## monoclinic Rb3MgNi3RuO8 (P2)
ML-HSE06 results
estimated least direct gap: 2.41 eV

## orthorhombic MnAu2Pt5 (Fmmm)
ML-r2SCAN results
transverse sound speed: 1.73 km/s

## orthorhombic La2Co22Ge2B3 (Amm2)
ML-r2SCAN results
volume: 12.0 Å³/atom

## triclinic Cd4Fe3Te4SeS2 (P1)
ML-r2SCAN+rVV10 results
universal anisotropy index: 0.99

## orthorhombic Hf2In2Cu2TeSe4S (Cmcm)
ML-r2SCAN results
hydrostatic bulk modulus: 38 GPa

## tetragonal LaMgPtGe2 (I-4m2)
ML-r2SCAN results
transverse sound speed: 2.62 km/s

## triclinic CrGe3Bi2Se6S (P1), temp. 300 K
ML-r2SCAN results
heat capacity weighted anharmonic linewidth percent of frequency: 2.65

## rhombohedral CuBiS3 (R-3), temp. 300 K
ML-r2SCAN+rVV10 results
lattice thermal diffusivity: 1.34 mm²/s

## cubic PtNiIrGa (F-43m)
ML-r2SCAN results
wavelength (dip in reflectance): 589 nm

## monoclinic CeCoRbCl6 (Pc)
ML-r2SCAN+U results
magnetisation: 0.092 T

## I4/mcm CuAl2(110) on P3121 GaAsO4(0001), fit 3
ML-r2SCAN+rVV10 with HSE06 band edges results
remark: this method failed a lab check
hole barrier: 4.97 eV

## tetragonal WRuIr6 (P4/mmm)
ML-r2SCAN results
Poisson ratio: 0.238

## tetragonal MgGa2Te4 (I-4), (102) surface
ML-r2SCAN results
tensile surface stress averaged over directions: 0.28 N/m

## hexagonal Y2Nb12Zn2In3Ga2Si (P-6m2)
ML-r2SCAN results
wavelength (dip in reflectance): 532 nm

## hexagonal ZrCoB4 (P6/mmm)
ML-r2SCAN results
interband ε2 (5 eV): 9.2

## cubic perovskite RbCaF3(100) covered by orthorhombic HfSi2(010)
ML-r2SCAN+rVV10 with HSE06 band edges results
remark: this method failed a lab check
hole barrier: 7.16 eV